1. V2Ru2Nd (I4/mmm, tetragonal): ML-DFT (r2SCAN) formation energy from the elements -0.22 eV atom⁻¹
2. Sr4SnO5 (I4/m): ML-r²SCAN+rVV10 formation energy from the elements -2.69 eV atom⁻¹